Neural-network predictions for real and hypothetical materials (not first-principles results):

When $\mathrm{Lu_{i}}$ in Lu$_3$YO$_6$ (lutetium yttrium oxide) (R-3) is calculated with ML-r2SCAN with HSE06 band edges (remark: further charges may be stable), the transition level above valence band (0/-1) is 5.61 eV.
When $\mathrm{K_{Ba}}$ in BaCa$_5$Te$_6$ (barium calcium telluride) (C2/m) is calculated with ML-DD-RSH-CAM (remark: further charges may be stable), the transition level above valence band (0/-1) is 0.10 eV.